Surrogate-model predictions for known or invented materials.

Sr2MgO2Br2 in #139, (116) facet, from the bulk band edges / ML-r2SCAN+rVV10 / ionisation energy: 4.94 eV
CaGeAsP in #9, (010) facet, from the bulk band edges / ML-hybrid DFT (HSE06) / ionisation energy: 4.35 eV
KYTe2 in #166, (01-12) facet, from the bulk band edges / ML-hybrid DFT (HSE06) / ionisation energy: 4.93 eV
Sr2(S2O5)(SO3) in #2, (010) facet, from the bulk band edges / ML-hybrid DFT (HSE06) / ionisation energy: 7.16 eV
RaSn2O3 in #15, (111) facet, from the bulk band edges / ML-hybrid DFT (HSE06) / ionisation energy: 4.03 eV
GdPtF7 in P21/c, (10-1) surface, from the bulk band edges / ML-hybrid DFT (HSE06) / ionisation energy: 10.18 eV
GaBF4 in #62, (210) facet, from the bulk band edges / ML-hybrid DFT (HSE06) / ionisation energy: 8.39 eV
MgIn2S4 in #62, (001) facet, from the bulk band edges / ML-DFT (r2SCAN) / ionisation energy: 6.91 eV